All values below are estimates from a machine-learned model of what the named method would give, not calculations or measurements. Some random noise has been added.

The entry for the N-on-Si substitution at the interface between ruthenium and silicon (110) (remark: an idealized interface) records the ML-predicted r²SCAN minimum segregation energy (interface minus semiconductor interior, at the most favourable site) as -3.2 eV.
Note on N at an interstitial site placed at the TaNi2Ga-on-silicon (110) interface (remark: an idealized interface): dopant segregation energy with ML-predicted r²SCAN is -1.22 eV.
Applied to an interface between a-Al2Ti2O7 and silicon (100) containing vanadium at an interstitial site (remark: an idealized interface; a learned potential made the glass), ML-predicted r²SCAN gives the segregation energy as -0.38 eV.
For V3Sn on silicon (110) with one Hf atom in an interstitial position at the interface (remark: an idealized interface), ML-predicted r²SCAN gives the dopant segregation energy (best interface site relative to the semiconductor interior, negative if the interface is preferred) as -3.1 eV.
What does ML-predicted r²SCAN give for the segregation energy (energy change on moving the dopant from inside the semiconductor to its most stable interface site) of one Al atom in an interstitial position where hafnium (hcp) meets silicon (110) (remark: an idealized interface)? -2.9 eV.
In ML-predicted r²SCAN, the minimum segregation energy (interface minus semiconductor interior, at the most favourable site) associated with substitutional Sb on the Ge site where lanthanum monogermanide meets germanium (110) (remark: an idealized interface) is -1.6 eV.
Result for an interface between titanium (hcp) and germanium (100) containing a substitutional Te atom (remark: an idealized interface), ML-predicted r²SCAN level, segregation energy (energy change on moving the dopant from inside the semiconductor to its most stable interface site): about -3.03 eV.
Entry for C occupying one Si site at an interface site in the sodium (bcc)/silicon (100) stack (remark: an idealized interface): ML-predicted r²SCAN segregation energy (best interface site versus semiconductor bulk, negative values favour pile-up) = about -0.36 eV.
The value we adopt for the ML-predicted r²SCAN segregation energy (negative when the best interface site is more stable than a site inside the semiconductor) of one S atom in place of a host Si atom at the SiGe (100) face beneath a layer of YGe (remark: an idealized interface) is about -3.00 eV.
For a system consisting of the Sc_i defect placed at the nickel monosilicide-on-germanium (100) interface (remark: an idealized interface), the ML-predicted r²SCAN best-site segregation energy is -1.67 eV.
For an extra Sc atom between lattice sites at an interface site in the a-ScTaO4/SiGe (100) stack (remark: an idealized interface; a learned potential made the glass), the segregation energy (negative when the best interface site is more stable than a site inside the semiconductor) at the ML-predicted r²SCAN level of theory is -4.67 eV.
